Estimates, from a fitted model

# ML-estimated formation enthalpy [eV/atom]; ML-estimated bulk modulus K [GPa]; ML-estimated Debye θ [K]; ML-estimated thermal conductivity [W m⁻¹ K⁻¹]
trigonal Sn3Pd2 (P-3m1), -0.50 95 212 30.5
KLaSe4, -1.40 33.1 205 1.12
TlCrF6, -2.45 18.0 220 1.60
Sr3In2O6, -2.53 110 344 2.82
Ga2Pd, -0.51 112 247 54
LiBi4NO9, -1.15 54 226 0.81
GdP2H2CO7, -2.31 54 395 2.43
Co2GdMg, -0.15 71 278 14.8
FeHoO7SiZr, -3.17 154 503 3.61
Tl2HgCuCl6, -0.94 21.9 136 0.471
Ge2Se3, -0.34 21.0 171 2.05
CeTeOs, -0.77 78 173 1.86
Tl4Mg3F10, -2.87 58 290 1.57
SmAsRh6O13, -1.44 195 413 3.80
CaTe3, -0.86 31.4 182 8.3
K3S7Sn3Ti, -1.06 24.4 217 0.70
Cs2MoBr6, -1.39 12.2 117 0.67
GePt3, -0.40 229 237 1.50
HgAu, -0.06 84 112 70
Nb2La3Si, -0.33 64 205 1.63
TlK9S5, -1.21 21.2 212 1.23
orthorhombic palladium tetrachloride (Pbca), -0.41 15.6 166 3.90
Na2SmI2Br3, -1.82 14.0 135 0.52
CrGe2, -0.04 118 467 3.87